Machine-learning estimates, not calculations

- I222 Ag2BaSnS4(100) deposited on P6_3mc magnesium telluride (11-20): surrogate r2SCAN+rVV10 work of separation 0.73 J/m²
- Fm-3m Co2FeSi(100) deposited on Pnma antimony selenide (100): surrogate r2SCAN+rVV10 (remark: this method failed a lab check: work of separation) work of separation 1.67 J/m²
- I4/mmm protactinium(101) deposited on P6_3mc aluminum nitride (11-20): surrogate r2SCAN+rVV10 (remark: this method failed a lab check: work of separation) work of separation 3.13 J/m²
- P-6m2 zirconium monotelluride (10-11) deposited on Fm-3m LaMg3(110): surrogate r2SCAN+rVV10 work of separation 1.83 J/m²